Estimates for ideal, clean interfaces

compound	functional	remark	work of separation [J/m²]
Pnma Ir2Si(001) on R-3m RbTmO2(10-11)	surrogate r2SCAN+rVV10	this method failed a lab check: work of separation	0.93
Ir(110) (Fm-3m) deposited on Cu3VSe4(100) (P-43m)	surrogate r2SCAN+rVV10	this method failed a lab check: work of separation	2.03
Pm-3m ThRh3(110) on P6/mmm AlB2(0001)	surrogate r2SCAN+rVV10	-	5.22
VIr3(100) (Pm-3m) deposited on HfGe2(010) (Cmcm)	surrogate r2SCAN+rVV10	-	5.32